## Be2SnGeAs4 (space group I-4), Al on Be's site
ML-r²SCAN with HSE06 band edges results
remark: further charges may be stable
transition level above valence band (+1/0): 1.17 eV